| Crystal | Space group | Method | Remark | Estimated band-gap energy [eV] |
|---|---|---|---|---|
| lithium monophosphide | P3221 | ML-DFT-r2SCAN | - | 0.89 |
| yttrium tin selenide (Y2SnSe) | R-3m | ML-DFT-r2SCAN | - | 0.00 |
| lithium bismuth hydride (Li2BiH4) | C2/c | ML-DFT-r2SCAN | - | 0.38 |
| TiTaNiPt | P4mm | ML-DFT-r2SCAN | - | 0.00 |
| Zn5Cd5TeOF16 | P-4m2 | ML-r2SCAN+U | - | 1.38 |
| Cr2Ag2NpTe4 | C2/m | ML-r2SCAN+rVV10 | - | 0.00 |
| rhodium silicide (Rh2Si) | P3m1 | ML-DFT-PBEsol | - | 0.00 |
| Ba2C7O | C2/m | ML-DFT-r2SCAN | - | 0.00 |
| terbium lead carbide (Tb4PbC2) | Cmcm | ML-r2SCAN+rVV10 | 4f levels left out | 0.00 |
| barium zinc mercury oxide (Ba3Zn21Hg16O40) | P-1 | ML-r2SCAN+rVV10 | - | 1.33 |
| Hf-Mn-Nb-Cu compound HfMn2NbCu4 | P4/mmm | ML-DFT-r2SCAN | - | 0.00 |
| potassium lithium aluminum fluoride (K2LiAlF6) | Fm-3m | ML-r2SCAN+rVV10 | - | 7.71 |
| Sr-Zn-In-Ga compound Sr2Zn4In3Ga | P-4m2 | ML-DFT-r2SCAN | - | 0.00 |
| strontium gallium arsenide (SrGaAs) | C2/m | ML-r2SCAN+rVV10 | - | 0.00 |
| Ga-Fe-Pd-Au compound Ga10Fe4Pd3Au7 | P2/m | ML-DFT-r2SCAN | - | 0.00 |
| silver niobium sulfide (AgNbS3) | Cmcm | ML-optB86b-vdW | - | 0.00 |
| NiAu2ZrO4 | P-1 | ML-r2SCAN+U | - | 1.24 |
| calcium indium phosphide (Ca3In2P4) | C2/c | ML-r2SCAN+rVV10 | - | 1.43 |
| Fe4GaGe | Cmcm | ML-DFT-r2SCAN | - | 0.00 |
| nickel gallium titanium oxide (NiGa2TiO6) | R3 | ML-r2SCAN+U | - | 3.35 |
| Ca-Ni-Al compound CaNi2Al8 | Pbam | ML-DFT-r2SCAN | - | 0.00 |
| calcium tin nitride (CaSnN2) | I-42d | ML-DFT-r2SCAN | - | 1.65 |
| europium indium titanium oxide (Eu7InTi16O44) | P1 | ML-r2SCANh | - | 1.66 |
| terbium hydroxide | R-3 | ML-DFT-r2SCAN | 4f levels left out | 5.17 |